These calculated values have been blurred a little, so none is exact

Within approximate r2SCAN, the -3 state of vacancy-mediated B_Al (V_Al partner) in zinc-blende AlAs (remark: The lowest form's or the saddle's largest moves, in the smaller cell and then in HSE06, add up to over 0.8 Å, so HSE06's value is less sure) is found to have a kinetic barrier to long-range diffusion (in all three dimensions) of 2.83 eV.

Within approximate HSE06, the Be interstitial in charge state +2 in La2O3 (hexagonal) (remark: The lowest form's or the saddle's largest moves, in the smaller cell and then in HSE06, add up to over 0.8 Å, so HSE06's value is less sure) is found to have a rate-limiting migration barrier (within the (0 0 1) plane) of 0.64 eV.

Within approximate r2SCAN, interstitial Fe in charge state +3 in bixbyite Y2O3 (unpaired electrons: 5) is found to have a long-range migration barrier (in all three dimensions) of 1.37 eV.

Within approximate r2SCAN, migration of interstitial Sb in Cu2O [Pn-3m] (cuprite, charge +1) (remark: The lowest form's or the saddle's largest moves, in the smaller cell and then in HSE06, add up to over 0.8 Å, so HSE06's value is less sure; In HSE06, in the smaller cell, the end of a hop relaxed to below the form that HSE06's barrier counts from, so that barrier may be too low by about 0.2 eV) is found to have a migration energy (in all three dimensions) of 0.49 eV.

Within approximate r2SCAN, migration of interstitial gold in LiTaO3 [R3c] (rhombohedral, charge +3) is found to have an activation energy for migration (in all three dimensions) of 1.9 eV.

Interstitial Ag diffusion in ZnO [P63mc] (wurtzite, charge +1) was studied in approximate r2SCAN, where its migration energy (within the (0 0 1) plane) equals 1.07 eV.

Within approximate HSE06, Au(i)^+3 in SnO2 (rutile) is found to have a migration barrier (along [0 0 1]) of 0.77 eV.

Within approximate HSE06, the Cl_O–V_O complex in the +3 charge state in rock-salt MgO is found to have a migration barrier (in all three dimensions) of 1.99 eV.

Within approximate HSE06, the -5 state of the Y_Ti-V_Ti pair in TiO2 [I41/amd] (anatase) (remark: The guest and the vacancy have formal charges of one sign, so they may repel, and be kept together only by the definition) is found to have a hopping barrier for long-range diffusion (along [0 1 0]) of 2.44 eV.

Within approximate r2SCAN, S on the Si site paired with a Si vacancy in the 0 charge state in SiC [F-43m] (3C, unpaired electrons: 2) is found to have a migration barrier (in all three dimensions) of 4.59 eV.

Within approximate HSE06, Ge_Si + V_Si complex, q = 0 in silicon is found to have a diffusion barrier (in all three dimensions) of 0.34 eV.

Within approximate r2SCAN, H interstitial in Au [Fm-3m] (fcc) is found to have a migration barrier (in all three dimensions) of 0.06 eV.